Values estimated by a neural network for known or invented materials (not simulated directly):

When AgVPd [P4/nmm] is calculated with ML-r²SCAN, the plasma energy is 3.96 eV. We ran ML-r²SCAN on Y<sub>4</sub>Si<sub>9</sub>Ir<sub>4</sub>W<sub>4</sub>Au<sub>2</sub> [Fmm2] and found that its plasma energy is 1.98 eV. When Hf<sub>4</sub>SiSe<sub>3</sub> [I4/mmm] is calculated with ML-r²SCAN, the plasma energy is 4.58 eV. When CoPdRu<sub>2</sub>PtAu [Cmcm] is calculated with ML-r²SCAN, the plasma energy is 4.09 eV. We ran ML-r²SCAN on In2NiZn [Cmcm] and found that its plasma energy is 5.53 eV. When Sr2ZnGa3Al4 [P-4m2] is calculated with ML-r²SCAN, the plasma energy is 4.08 eV. We ran ML-r²SCAN on HfZrAlRh [P4<sub>2</sub>nm] and found that its plasma energy is 3.36 eV. When Y2PdCu6Al3 [P2/m] is calculated with ML-r²SCAN, the plasma energy is 4.60 eV. We ran ML-r2SCAN, from the Fermi surface on Th<sub>2</sub>Al [I4/mcm] and found that its direction-averaged plasma frequency is 4.03 eV. We ran ML-r²SCAN on CaIrRhGe<sub>2</sub> [P4/nmm] and found that its plasma energy is 4.09 eV. When Li<sub>2</sub>Rh<sub>3</sub>Zn<sub>2</sub> [Pbam] is calculated with ML-r²SCAN, the plasma energy is 4.44 eV. We ran ML-r2SCAN+rVV10 on Sr<sub>2</sub>AuNi<sub>2</sub> [C2/m] and found that its plasma energy is 2.81 eV. We ran ML-r²SCAN on Zr<sub>3</sub>Mn<sub>2</sub>Be<sub>12</sub>Co<sub>30</sub>Si<sub>18</sub> [P6/mmm] and found that its plasma energy is 2.12 eV. We ran ML-r²SCAN on SrMg<sub>2</sub>Au<sub>2</sub>Co<sub>2</sub> [R-3m] and found that its plasma energy is 3.28 eV. We ran ML-r²SCAN on Ca<sub>3</sub>PdCu<sub>8</sub> [R3m] and found that its plasma energy is 4.14 eV. When Hf<sub>5</sub>TiZn<sub>3</sub>In<sub>3</sub> [Cccm] is calculated with ML-r²SCAN, the plasma energy is 2.49 eV.